Machine-learning estimates, not calculations

Q: What does ML-predicted r2SCAN give for Mn on interstitial sites, q = +3 in 4H-SiC?
A: The energy barrier for diffusion (excluding formation) is 2.88 eV.

Task: estimate the ML-r2SCAN result for interstitial Fe carrying total charge +1 in ZrO2 (P21/c) (monoclinic).
Answer: activation energy for migration 2.72 eV